Estimated by a model fitted to DFT

surrogate r2SCAN+rVV10 gives hexagonal ScB<sub>2</sub>(0001) on m-LaVO<sub>4</sub>(010) (remark: this method failed a lab check: work of separation) a work of separation of 2.8 J/m^2.
surrogate r2SCAN+rVV10 predicts that γ-Ni(111) on cubic LaPb<sub>3</sub>(110) has a work of separation of 2.37 J/m^2.